Estimated by a model fitted to DFT

{"compound": "La(111) on Sr-ended SrHfO3(010) (orthorhombic perovskite structure)", "method": "ML-r2SCAN+rVV10", "remark": "this method failed a lab check: a work of adhesion's change between two substrates", "work of separation [J/m²]": 1.26}
{"compound": "α-Ti2Se (100)/rock-salt TbN (100) interface", "method": "ML-r2SCAN+rVV10", "remark": "this method failed a lab check: work of separation", "work of separation [J/m²]": 2.43}
{"compound": "Y (0001) on an Y-terminated YB2 (11−21) substrate", "method": "ML-r2SCAN+rVV10", "remark": "this method has passed no lab check, and failed one on pairs that react", "work of separation [J/m²]": 1.9}
{"compound": "D03 Fe3Al (100)/cubic SiC2N4 (100) interface", "method": "ML-r2SCAN+rVV10", "remark": "this method failed a lab check: work of separation", "work of separation [J/m²]": 1.05}